Estimated by a model fitted to DFT

Calculations on the first-neighbour pair formed by the Cl interstitial and the Si_Ge substitutional defect in rutile GeO2 (P42/mnm) with estimated HSE06 yield a binding energy for E_F pinned at the valence band's top of 0.35 eV.
With ML-estimated HSE06, we obtain for a P_C substitution paired with Sb on the C site in 3C-SiC a binding energy (positive if they attract) (Fermi level at the valence band's top) of -0.6 eV.
With ML-estimated HSE06, we obtain for the Na_Zr-O_Zr complex in monoclinic ZrO2 a binding energy for Na_Zr(-1) + O_Zr(+1) → Na_Zr–O_Zr(0) of 1.52 eV.
Calculations on the nearest-neighbour pair of the Cr_i defect and one Zr atom in place of a host Hf atom in monoclinic HfO2 with ML-HSE06 yield a fixed-charge binding energy (q = +1) of 0.06 eV.
Calculations on the P_In-Si_In pair in CuAu-I ordered InGaAs2 (P-4m2) (an ordered alloy) with ML-HSE06 yield a defect-pair binding energy for P_In(0) + Si_In(+1) → P_In–Si_In(+1) of 0.16 eV.
Calculations on a nearest-neighbor pair of interstitial fluorine and chlorine on the phosphorus site in zinc-blende GaP with ML-predicted HSE06 yield a binding energy (positive if they attract) (Fermi level at mid-gap) of 1.33 eV.
With surrogate HSE06, we obtain for Al on Sn's site next to Si on Sn's site in rutile SnO2 a binding energy (positive if they attract) (Al_Sn(-1) + Si_Sn(0) → Al_Sn–Si_Sn(-1)) of 0.07 eV.
With surrogate HSE06, we obtain for one Ni atom in an interstitial position paired with substitutional B on the Ga site at nearest-neighbour distance in wurtzite GaN an energy released by the reaction B_Ga(0) + Ni_i(+1) → B_Ga–Ni_i(+1) of 0.81 eV.